Surrogate-model predictions.

When CaS3Sn (Pnma) is calculated with ML-r²SCAN, the highest polar longitudinal frequency is 351 cm-1.
We ran ML-r²SCAN on BaO5SrW (Pnma) and found that its highest polar longitudinal frequency is 841 cm-1.
We ran ML-r2SCAN and r2SCAN+rVV10 on CaPtSiO5 (P21) and found that its highest polar longitudinal frequency is 1045 cm-1.
We ran ML-r2SCAN and r2SCAN+rVV10 on Li3NbSe4 (R3m) and found that its highest polar longitudinal frequency is 428 cm-1.
We ran ML-r2SCAN+rVV10 and r2SCAN on SSe3Si2 (Cm) and found that its highest polar longitudinal frequency is 563 cm-1.
We ran ML-r2SCAN and HSE06 on BiCaF6Na (P3) and found that its highest polar longitudinal frequency is 466 cm-1.
When In2Se4Sn (R-3m) is calculated with ML-r2SCAN and r2SCAN+rVV10, the highest polar longitudinal frequency is 215 cm-1.
We ran ML-r²SCAN on KLa2O6Ta (P21/c) and found that its highest polar longitudinal frequency is 723 cm-1.
We ran ML-r²SCAN on Al2GeS (I-42d) and found that its highest polar longitudinal frequency is 435 cm-1.
When La2O7PdS2 (C2/c) is calculated with ML-r²SCAN, the highest polar longitudinal frequency is 1016 cm-1.
We ran ML-r2SCAN+rVV10 and r2SCAN on MgSe2Sn (Cmc21) and found that its highest polar longitudinal frequency is 325 cm-1.
We ran ML-r2SCAN+rVV10 and r2SCAN on CdN2Sn (Cmc21) and found that its highest polar longitudinal frequency is 687 cm-1.